These calculated values have been blurred a little, so none is exact.

For Be on B's site next to Be on B's site in h-BN (P63/mmc), we find the approximate HSE06 hybrid DFT binding energy (positive if they attract) (Be_B(-1) + Be_B(-1) → Be_B–Be_B(-2)) to be -1.12 eV.
For the migration barrier (in all three dimensions) for Br(i) migration in anatase titanium dioxide (1+ charge state), the approximate HSE06 hybrid DFT value is about 0.86 eV.
For interstitial Cu at the In0.5Al0.5P/In0.5Ga0.5P(001) interface (1.55×10¹⁴ per cm²), we find the approximate r2SCAN meta-GGA energy relative to the main interface site (as an interstitial, in the interior of In0.5Al0.5P) to be 0.00 eV.
Result for the HfSiO4–largely disordered CdHf interface, with 7 O/nm² at the interface (remark: a learned potential made the glass), approximate r2SCAN meta-GGA level, unrelaxed work of separation: 2.51 J/m².
